Rough figures, taken from calculations and perturbed at random.

Going by approximate r²SCAN, the migration barrier along [0 0 1] for K$_\text{i}$ migration in zircon-type hafnium(IV) silicate (charge state +1) should be 0.10 eV.
Applied to Sn on Si's site next to Te on Si's site in diamond cubic Si (Fd-3m), approximate HSE gives the complex binding energy (neutral pair from neutral constituents, positive = bound) as 0.20 eV.
Approximate PBE0 predicts the (+/0) level relative to the valence band maximum for O-site N neighboring O-site F in A-lanthanum sesquioxide (remark: F_O–N_O(+1) is lower with its parts further apart) to be 2.53 eV.
According to approximate HSE06 (VASP, unrelaxed, k points: 2), the change in electron Schottky barrier height for the phosphorus impurity occupying silicon site 1 in plane 1, surrounded by 4 Si, at an amorphous Ti$_{0.33}$Si$_{0.67}$ contact on silicon (sample 3) equals -0.53 eV.
Method: approximate PBE0; property: (+/-) level relative to the valence band maximum; structure: Si-site P in β-trisilicon tetranitride (P6$_{3}$/m); value: about 4.6 eV.
The (0/2-) level's depth below the conduction band minimum obtained with approximate HSE for a native O interstitial in ordered Hf$_{0.5}$Zr$_{0.5}$O$_{2}$ (Pc, ordered alloy structure) is about 3.37 eV.
The approximate HSE06 + spin-orbit coupling number for the valence band lineup (first layer measured from the second layer) of AlP/AlGaP (Al content 75%), (001) orientation, at the in-plane lattice constant of Al$_{0.75}$Ga$_{0.25}$P is 0.0 eV.
For the lowest obtained energy ΔE$_{min}$ at 4.52 Å defect spacing and charge -1, measured from the closest-pair configuration of Au on Si's site next to Se on Si's site in diamond cubic Si (Fd-3m), approximate r²SCAN yields 1.09 eV.
Property: bulk-to-site segregation energy; system: carbon replacing silicon at site 1 (surrounded by 2 Ge and 2 Si) in atomic layer 4 of sample 3 of an amorphous Ti$_{0.62}$(Si,Ge)0.38 contact on Si$_{0.5}$Ge$_{0.5}$; approximate r2SCAN (VASP, relaxed) value: about -0.08 eV.
If approximate LDA (VASP, on a learned potential's structure, mesh ang: 32) is used for the B-segregated Σ13(320) rhodium grain boundary (interstitial position 1), the resulting segregation energy per defect is about -1.69 eV.
Approximate r2SCAN+rVV10 with HSE06 band edges | a BiOCl/ZrNCl heterobilayer | conduction band lineup (top layer measured from the bottom layer) | -0.17 eV
The migration barrier along [1 0 0] for the Si–vacancy pair moving on the Hf sublattice in polar orthorhombic hafnium(IV) oxide (charge state -4), according to approximate r²SCAN, is 3.56 eV.
Question: For ZnS0.1875Se0.8125/Zn0.875Cd0.125Se0.9375Te0.0625 on GaAs(110), what is the valence band lineup (first layer measured from the second layer) in approximate HSE06 + spin-orbit coupling? Answer: about -0.32 eV.
In this work, the complex binding energy (neutral pair from neutral constituents, positive = bound) for a Zn monovacancy neighboring Se-site N in zincblende zinc monoselenide (F$\bar{4}$3m) (remark: the host may rearrange around N_Se–v_Zn(0); N_Se–v_Zn can rearrange into a lower defect) at the approximate HSE level is about 0.86 eV.
